LaO2 has an ML-estimated bulk modulus of approximately 159 GPa.
The ML-estimated bulk modulus of Eu6In6Br2O17 is on the order of 140 gigapascals.
Per our discussion, SiNiIr<sub>3</sub> has an ML-estimated incompressibility of 290 GPa.
The ML-estimated bulk modulus K of CaO<sub>6</sub> is 13.6 GPa (room temperature).
Re: ML-estimated bulk modulus K of LiZnF<sub>3</sub>
It's 111 GPa.
In contrast, Mn6AlGeC4 has an ML-estimated bulk modulus of 180 GPa.